# Surrogate-model predictions (not simulated directly)

monolayer MoS2 on Pt(111)
functional: ML-r²SCAN+rVV10
rigid work of separation: 1.22 J m-2

a-Ti<sub>31.1</sub>Al<sub>2.7</sub>O<sub>66.2</sub>
functional: ML-r²SCAN+rVV10
remark: a learned potential made the glass
density: 3.87 g cm⁻³

Si<sub>0.25</sub>Ge<sub>0.75</sub>/In<sub>0.3125</sub>Ga<sub>0.6875</sub>As<sub>0.6875</sub>Sb<sub>0.3125</sub>, (001) orientation, at the in-plane lattice constant of Si<sub>0.75</sub>Ge<sub>0.25</sub>
functional: ML-HSE06 with spin–orbit coupling
remark: this method failed a lab check
valence band step from In<sub>0.3125</sub>Ga<sub>0.6875</sub>As<sub>0.6875</sub>Sb<sub>0.3125</sub> to Si<sub>0.25</sub>Ge<sub>0.75</sub>: -0.28 eV

β-Ga<sub>2</sub>O<sub>3</sub>/β-Al<sub>1.5</sub>In<sub>0.5</sub>O<sub>3</sub>, (010) orientation, at the in-plane lattice constant of β-Al<sub>1.5</sub>Ga<sub>0.5</sub>O<sub>3</sub>
functional: an ML model of a dielectric-dependent hybrid with spin–orbit coupling
remark: this method failed a lab check
valence band step from β-Al<sub>1.5</sub>In<sub>0.5</sub>O<sub>3</sub> to β-Ga<sub>2</sub>O<sub>3</sub>: 0.20 eV

a-Sn–Zn–Hf–O (23.8 at.% Sn, 6.4 at.% Zn, 5.3 at.% Hf and 64.5 at.% O)
functional: ML-DFT (r2SCAN)
remark: a learned potential made the glass
static dielectric constant ε<sub>0</sub>: 15.3

Ca(001)/rutile-structured SnO<sub>2</sub>(100) stack
functional: ML-r²SCAN+rVV10 with HSE06 band edges
n-type SBH: -0.73 eV

TaAs(001)/KNiF<sub>3</sub>(100) interface
functional: ML-r²SCAN+rVV10
remark: this method failed a lab check
ideal work of separation: 2.44 J m-2

CaFeRhAs2 (space group P-421m), (001) surface
functional: an ML model of the study of adsorption in HSE06+D4 (starting from r²SCAN's structures)
energy of adsorption of hydrogen from D4-corrected HSE06: -0.02 eV

La<sub>6</sub>GeSe<sub>3</sub>S<sub>2</sub> (space group No. 12)
functional: ML-r²SCAN+rVV10
formation enthalpy: -2.18 eV per atom

Ba<sub>3</sub>LaMg<sub>3</sub>As<sub>3</sub>P<sub>2</sub> (space group No. 2), absolute temperature 300 K
functional: ML-r²SCAN+rVV10
κ<sub>L</sub> (isotopically pure): 2.25 W/m·K

K<sub>4</sub>H<sub>6</sub>S<sub>5</sub> (space group No. 157), absolute temperature 300 K
functional: ML-r²SCAN+rVV10
κ<sub>L</sub> (isotopically pure): 0.75 W/m·K

a-ZrH (atomic ratio Zr:H = 95:5, density 2.440 g/cm³)
functional: ML-r²SCAN+rVV10
remark: a learned potential made the glass
per-atom formation energy: 0.15 eV per atom

SrLa<sub>2</sub>MnO<sub>6</sub> (space group No. 7)
functional: ML-G0W0 with spin-orbit coupling
predicted energy band gap: 3.88 eV

Ho<sub>2</sub>MgGeO<sub>6</sub> (space group No. 14)
functional: ML-hybrid DFT (HSE06)
ε<sub>∞</sub>: 3.74

TaMnCoGa (space group F-43m), at 300 K
functional: ML-DFT (r2SCAN)
κ<sub>L</sub> (isotopically pure): 23.9 W/m·K

BaCuScS<sub>3</sub> (space group No. 63), F<sub>S</sub>, optimal growth conditions for forming the defect
functional: ML-r²SCAN with HSE06 band edges
remark: further charges may be stable
defect formation energy at mid-gap: 1.10 eV

NbW<sub>3</sub>C<sub>3</sub> (space group No. 221)
functional: ML-DFT-PBEsol
formation enthalpy: -0.11 eV per atom

YSb<sub>3</sub>O<sub>9</sub> (space group No. 11), N<sub>O</sub>
functional: ML-hybrid DFT (HSE06)
remark: further charges may be stable
(0/-) acceptor level above the valence band: 2.37 eV

Cr<sub>3</sub>Rh<sub>2</sub>O<sub>12</sub> (space group No. 60)
functional: ML-r²SCAN+U and HSE06
static relative permittivity: 10.5

Ag<sub>2</sub>HfTe<sub>3</sub> (space group No. 148)
functional: ML-r²SCAN+rVV10
G-modulus: 18.7 GPa

HfMn on amorphous ZrO2 with 7 O/nm² between them
functional: ML-DFT (r2SCAN)
remark: a learned potential made the glass
unrelaxed work of adhesion: 3.71 J m-2

Rb<sub>2</sub>SrU<sub>2</sub>O<sub>7</sub> (space group No. 5)
functional: ML-HSE06, on the structure from r²SCAN+U
ε<sub>∞</sub>: 3.66

a-Hf<sub>0.8</sub>La<sub>0.2</sub>O<sub>1.38</sub>N<sub>0.35</sub> on GaN
functional: ML-r²SCAN with hybrid band edges
remark: a learned potential made the glass; this method failed a lab check
conduction band offset (barrier for electrons): 1.41 eV

Ag(111) on YF3(111) (β-YF3 structure)
functional: ML-r²SCAN+rVV10 with HSE06 band edges
n-type SBH: 4.26 eV

VSb2 on ZnO(0001)
functional: ML-r²SCAN with HSE06 band edges
remark: this method failed a lab check
n-type SBH: -0.50 eV

YSe<sub>5</sub>(010) (space group No. 63)
functional: ML-r²SCAN+rVV10
vacuum work function: 5.50 eV

C<sub>22</sub>H<sub>36</sub>I<sub>2</sub>La<sub>8</sub>S<sub>2</sub> (space group No. 2)
functional: ML-r²SCAN+rVV10
formation enthalpy: -0.45 eV per atom

monolayer WSSe (Se side down) on ZrC(100)
functional: ML-r²SCAN+rVV10 with HSE06 band edges
remark: this method failed a lab check
n-type SBH: 0.66 eV

BaGa<sub>8</sub>Pd<sub>5</sub>Pt (space group No. 225)
functional: ML-DFT (r2SCAN)
resistivity ρ at 300 K: 27.1 μΩ-cm

TiSnN(100) (space group No. 119)
functional: ML-DFT (r2SCAN)
vacuum work function: 3.90 eV

Cu<sub>8</sub>Zn<sub>3</sub>(001) (space group No. 12)
functional: ML-DFT (r2SCAN)
vacuum work function: 4.45 eV

Pd(111) on Al2O3(0001) (corundum structure)
functional: ML-r²SCAN+rVV10 with HSE06 band edges
n-type SBH: 5.82 eV